These calculated values have been blurred a little, so none is exact

approximate HSE06 predicts that Nb on Hf's site next to interstitial F in monoclinic HfO2 in P21/c (remark: Nb_Hf–F_i can rearrange into a lower defect; F_i can rearrange into a lower defect) has an E_b ((Nb_Hf-F_i)²⁻ formed from Nb_Hf⁻ + F_i⁻, > 0 is attractive) of 0.26 eV.